Surrogate-model predictions

Within estimated r2SCAN+rVV10, the interface between Pt₃Sn(111) and ζ-Fe2N-structured W₂C(101) (remark: this method has passed no lab check, and failed one on pairs that react) is found to have a work of separation of 3.7 J/m².

Ti₂GaC(0001) on top of cubic GaN(111)A was studied in estimated r2SCAN+rVV10 (remark: this method failed a lab check: work of separation), where its work of separation equals 5 J/m².

LaZn₅(101̄0) on top of Pt(100) was studied in estimated r2SCAN+rVV10, where its work of separation equals 4.7 J/m².

I4/mcm TlInTe2(110) on P4/nmm SrHBr(001) was studied in estimated r2SCAN+rVV10, where its work of separation equals 0.3 J/m².

Within estimated r2SCAN+rVV10, Pm-3m Ni3Si(111) on Pm-3m LaCd(111) is found to have a work of separation of 2.7 J/m².

Ni₃Se₂(011̄2) on top of PdCoO₂(011̄2) was studied in estimated r2SCAN+rVV10, where its work of separation equals 1.1 J/m².

Within estimated r2SCAN+rVV10, NdPt₂(110) on top of CdTe(110) (remark: this method failed a lab check: work of separation) is found to have a work of separation of 1.4 J/m².

Within estimated r2SCAN+rVV10, rhombohedral Ga₂O₃(0001) on top of InAs(110) is found to have a work of separation of 0.8 J/m².

Within estimated r2SCAN+rVV10, Cmcm ZrSi2(010) on I4/mmm Ba3In2O6(001) (remark: this method failed a lab check: work of separation) is found to have a work of separation of 1.7 J/m².

Pbam Ti9Se2(100) on Fd-3m LaMg2(110) was studied in estimated r2SCAN+rVV10, where its work of separation equals 2.3 J/m².

Within estimated r2SCAN+rVV10, LaMg(100) on top of GaSb(100) (remark: this method failed a lab check: work of separation) is found to have a work of separation of 2.5 J/m².

VN(100) on top of GaAs(100) was studied in estimated r2SCAN+rVV10 (remark: this method failed a lab check: work of separation), where its work of separation equals 1.2 J/m².

Within estimated r2SCAN+rVV10, the interface between Pt(001) and MnP-structured NiGe(111) (remark: this method has passed no lab check, and failed one on pairs that react) is found to have a work of separation of 4 J/m².

ZrMo₂(111) on top of B₆As(011̄2) was studied in estimated r2SCAN+rVV10 (remark: this method failed a lab check: work of separation), where its work of separation equals 4.1 J/m².

Within estimated r2SCAN+rVV10, Pm-3m Cu3Au(111) on Pm-3m TbZn(100) is found to have a work of separation of 3 J/m².

Within estimated r2SCAN+rVV10, PbF₂(110) on top of Rb₂SnCl₆(110) is found to have a work of separation of 0.2 J/m².

the interface between Pb(001) and berlinite-structured GaPO₄(011̄2) was studied in estimated r2SCAN+rVV10 (remark: this method failed a lab check: a work of adhesion's change between two substrates), where its work of separation equals 0.3 J/m².

the interface between Ta(110) and MoN-terminated δ-MoN-structured MoN(112̄0) was studied in estimated r2SCAN+rVV10 (remark: this method has passed no lab check, and failed one on pairs that react), where its work of separation equals 4.9 J/m².

Mo₂N(001) on top of YPd₃(111) was studied in estimated r2SCAN+rVV10, where its work of separation equals 2.9 J/m².

Within estimated r2SCAN+rVV10, Sb₂Te(0001) on top of Co₂Si(101) is found to have a work of separation of 2 J/m².

HfB₂(0001) on top of Ta₅B₆(010) was studied in estimated r2SCAN+rVV10, where its work of separation equals 6.3 J/m².

Within estimated r2SCAN+rVV10, LaRh₂(111) on top of LuMg(110) is found to have a work of separation of 2.6 J/m².

Al(110) on top of MgCN₂(112̄0) was studied in estimated r2SCAN+rVV10 (remark: this method failed a lab check: work of separation), where its work of separation equals 0.6 J/m².

Within estimated r2SCAN+rVV10, P42/mnm CoGa3(100) on C2 Ni5Ge3(100) is found to have a work of separation of 3.4 J/m².